{"compound": "Zr₄AlB₅", "space_group": "Cmcm, orthorhombic", "method": "ML-DFT-LDA", "bulk modulus [GPa]": 190}
{"compound": "CoPdSb₂", "space_group": "P3̄m1, trigonal", "method": "ML-r²SCAN", "bulk modulus [GPa]": 119}
{"compound": "Ni₄SbAl₃", "space_group": "R3, rhombohedral", "method": "ML-r²SCAN", "bulk modulus [GPa]": 157}
{"compound": "Ag₂ThBr₆", "space_group": "P3̄1c, trigonal", "method": "ML-r2SCAN+rVV10", "bulk modulus [GPa]": 21}
{"compound": "CdV₆Au₆", "space_group": "P6₃, hexagonal", "method": "ML-r²SCAN", "bulk modulus [GPa]": 127}
{"compound": "ordered Mg₀.₂₅Cd₀.₇₅GaPS", "space_group": "P1̄, triclinic", "method": "ML-r²SCAN", "bulk modulus [GPa]": 69}
{"compound": "AgZnIn₁₀S₁₆", "space_group": "P4̄m2, tetragonal", "method": "ML-r²SCAN", "bulk modulus [GPa]": 69}
{"compound": "Zr₄Sc₃ZnNi₄", "space_group": "P6̄m2, hexagonal", "method": "ML-r²SCAN", "bulk modulus [GPa]": 109}